Estimates for ideal, clean interfaces

With surrogate r2SCAN+rVV10, we obtain for a NbGa3 (101) (I4/mmm)/Sn (100) (I41/amd) junction an interfacial work of separation of 1.85 J m⁻². With surrogate r2SCAN+rVV10, we obtain for a Rh (111) (Fm-3m)/Pd2B (110) (Pnnm) junction an interfacial work of separation of 3.44 J m⁻². Calculations on a CoSi2 (110) (Fm-3m)/NaTmS2 (10-14) (R-3m) junction with surrogate r2SCAN+rVV10 (remark: this method failed a lab check: work of separation) yield an interfacial work of separation of 1.09 J m⁻². Calculations on an Ag3Sn (001) (Pmmn)/NbGa3 (001) (I4/mmm) junction with surrogate r2SCAN+rVV10 yield an interfacial work of separation of 1.99 J m⁻². Calculations on Cmc21 BaZnF4(010) on Fd-3m Ge(100) with surrogate r2SCAN+rVV10 yield an interfacial work of separation of 0.31 J m⁻². Calculations on the graphite-structured C (0001)–Sc (0001) interface with surrogate r2SCAN+rVV10 (remark: this method failed its lab check) yield an interfacial work of separation of 1.13 J m⁻². With surrogate r2SCAN+rVV10, we obtain for an YZn (100) (Pm-3m)/HfO2 (111) (Fm-3m) junction (remark: this method failed a lab check: work of separation) an interfacial work of separation of 1.59 J m⁻². Calculations on a ZrH2 (101) (I4/mmm)/Au (100) (Fm-3m) junction with surrogate r2SCAN+rVV10 yield an interfacial work of separation of 2.7 J m⁻². Calculations on Im-3m W(100) on Fd-3m Bi2Ru2O7(100) with surrogate r2SCAN+rVV10 yield an interfacial work of separation of 4.38 J m⁻². Calculations on a GeO2 (100) (P42/mnm)/RbN3 (001) (I4/mcm) junction with surrogate r2SCAN+rVV10 yield an interfacial work of separation of 0.47 J m⁻². Calculations on Fd-3m Si(100) on Pm-3m CsCl(100) with surrogate r2SCAN+rVV10 yield an interfacial work of separation of 0.59 J m⁻². With surrogate r2SCAN+rVV10, we obtain for I4/mcm Nb5Si3(100) on Fm-3m Ni(100) an interfacial work of separation of 4.9 J m⁻². Calculations on a Mo5Si3 (110) (I4/mcm)/Sn2S3 (001) (Pnma) junction with surrogate r2SCAN+rVV10 (remark: this method failed a lab check: work of separation) yield an interfacial work of separation of 2.15 J m⁻². With surrogate r2SCAN+rVV10, we obtain for a Ta2B (001) (I4/mcm)/VB2 (10-12) (P6/mmm) junction an interfacial work of separation of 5.85 J m⁻². With surrogate r2SCAN+rVV10, we obtain for a MnPt (001) (P4/mmm)/GdScO3 (001) (Pnma) junction (remark: this method failed a lab check: work of separation) an interfacial work of separation of 2.04 J m⁻². Calculations on Fm-3m Na2S(111) on P21 Te2O5(001) with surrogate r2SCAN+rVV10 yield an interfacial work of separation of 0.51 J m⁻².